Neural-network predictions for possibly hypothetical materials (not calculations)

orthorhombic ZrMn<sub>24</sub>Ir<sub>3</sub>Se<sub>6</sub>S<sub>2</sub> (No. 44) by ML-r2SCAN+rVV10 -> compressional wave velocity 4.05 km/s
NaMg2RuO4 (I-42m) by ML-HSE06 -> predicted smallest same-k valence-to-conduction gap with SOC 1.76 eV
tetragonal Zr<sub>4</sub>S<sub>5</sub>N<sub>2</sub> (No. 108) by ML-r²SCAN -> maximum TSM electromechanical coupling k² 0.2 %
orthorhombic Ra<sub>2</sub>Y(CO<sub>3</sub>)<sub>2</sub>F<sub>3</sub> (No. 60), T/K = 300 by ML-r²SCAN -> median τ of heat-carrying phonons 8.8 ps
triclinic Cs<sub>2</sub>CoMo<sub>2</sub>O<sub>6</sub> (No. 2) by ML-r2SCAN+U -> elastic constant C<sub>12</sub> 45 GPa
tetragonal GdWGe (No. 129) by ML-r²SCAN -> R at the reflectance dip 45.3 %
orthorhombic Sr<sub>2</sub>Pd<sub>3</sub>IrZn<sub>4</sub> (No. 51) by ML-r²SCAN -> compressional wave velocity 3.90 km/s
Rh3Ge2 (P4132) by ML-r²SCAN -> cohesive energy (E<sub>coh</sub>) 5.34 eV/atom